Nb<sub>2</sub>InSbSeS<sub>11</sub> (space group I-42m, No. 121)
functional: ML-r2SCAN+rVV10
formation energy: -0.56 eV/atom